Estimated by a model fitted to DFT

tetragonal Ca4Sb2O (001)/tetragonal AgLaOS (001) by estimated r2SCAN+rVV10 -> interfacial work of separation 1.38 J m-2